# Values estimated by a neural network for real and hypothetical materials (not simulated directly)

According to an ML model of the study of a defect (r2SCAN, against HSE06's band edges), an Ag_i center in cubic Si(CN2)2 (silicon dicarbodiimide) (Pn-3m) (remark: further charges may be stable) has a defect's formation energy in mid-gap, under the growth that favours it of 1.85 eV.